Machine-learning estimates, not calculations

crystal; symmetry; system; method; result
ZnSe; -; defect pair of indium substituting for zinc and tungsten substituting for zinc; surrogate hybrid DFT (HSE06); binding energy (positive if they attract) (In_Zn(+1) + W_Zn(+1) → In_Zn–W_Zn(+2)) -0.21 eV
Si2N2O; Cmc21; Ga on Si's site next to Te on N's site; surrogate hybrid DFT (HSE06); binding energy (positive if they attract) (Ga_Si(-1) + Te_N(+1) → Ga_Si–Te_N(0)) 1.23 eV